Surrogate-model predictions for real and hypothetical materials:

Calculations on B4CaMg4MoY2 in Pm with ML-DFT (r2SCAN) yield an interband imaginary permittivity ε″ at 0.75 eV of 44.5.
Calculations on Mo2N3Pr2 in P2_1/c with ML-DFT (r2SCAN) yield an ωp,max of 2.98 eV.
Calculations on a Mg antisite on the Si site in Mg2S4Si in Pnma (at the chemical potential limit most favorable to the defect) with ML-r2SCAN with HSE06 band edges (remark: further charges may be stable) yield an E_f(q = -1, EF = E_VBM) of 3.70 eV.
With ML-r2SCAN+rVV10, we obtain for Cs2Hf7CI18 in R-3 an electron eff. mass (ab plane) of 4.4 m0.
With ML-r2SCAN+rVV10, we obtain for La3Lu3ScSe8Y in Pm an atomic volume of 24.4 Å^3/atom.
Calculations on Al4IrRh3 in Pmmm with ML-DFT (r2SCAN) yield an interband imaginary permittivity ε″ at 0.5 eV of 24.5.
Calculations on As4BeGe2Zn in I-4 with ML-DFT (r2SCAN) yield a vibrational free energy F_vib at T = 1000 K of -341 meV atom⁻¹.
Calculations on hexagonal MoTe2 (0001) with a cubic FeS2 (100) overlayer, coincidence cell 2 with ML-r2SCAN+rVV10 yield a shortest film–substrate distance of 3.30 Å.
Calculations on cubic PbTe (100) with a hexagonal Mg (10-10) overlayer with ML-r2SCAN+rVV10 yield a shortest film–substrate distance of 2.85 Å.
With ML-DFT (r2SCAN), we obtain for Co4Pt3SiZr4 in P4/nmm an interband imaginary permittivity ε″ at 1.5 eV of 25.7.
With ML-DFT (r2SCAN), we obtain for AgBr4Na in I4/mcm a largest gap in the vibrational density of states (VDOS) of 30 cm-1.
With ML-DFT (r2SCAN), we obtain for Ag2CoS4Si in Pc (absolute temperature 300 K) a heat-capacity-weighted phonon–phonon linewidth in per cent of frequency of 4.49.
Calculations on Ir5Os2W5 in P2/m with ML-DFT (r2SCAN) yield a mass per unit volume of 19.5 g cm⁻³.
With ML-DFT (r2SCAN), we obtain for In3Mg2Mo6Ta4Ti5 in P31m an interband imaginary permittivity ε″ at 1 eV of 43.6.
Calculations on AgCuMn4 in Ia-3d with ML-DFT (r2SCAN) yield an average elastic wave velocity vm of 2.91 km/s.
Calculations on Ag2SbZr9 in P4/mmm with ML-DFT (r2SCAN) yield a C_abs/V of a small sphere in water (400–700 nm) of 16.5 μm²/μm³.